This document contains no calculations or measurements, only machine-learned estimates of what each named method would give. Some random noise has been added.

This section concerns the Cl_{i}–Au_{Zr} center in zircon (ZrSiO4), whose pair binding energy for neutral pair from neutral constituents (positive if bound) in ML-predicted HSE06 is about 3.05 eV.
We consider hydrogen substituting for oxygen paired with sulfur in an interstitial position in wurtzite BeO (P6_3mc), for which the ML-predicted HSE06 association energy for neutral defects (energy cost of separating the pair) is about 5.52 eV.
Going by ML-predicted HSE06, the association energy for neutral pair from neutral constituents (positive if bound) for vanadium at the Si position complexed with a Cr interstitial in alpha-quartz silicon dioxide (P3221) should be about 2.5 eV.
The pair binding energy (neutral defects, > 0 is attractive) for a complex of a Sb dopant on a B site and a Hf dopant on a B site in cubic boron monoarsenide, according to ML-predicted HSE06, is 1.0 eV.
As for the (v_Ti–P_Sr) defect complex in antiferrodistortive strontium titanate, the pair binding energy (neutral defects, positive = bound) with ML-predicted HSE06 comes out at 7.1 eV.
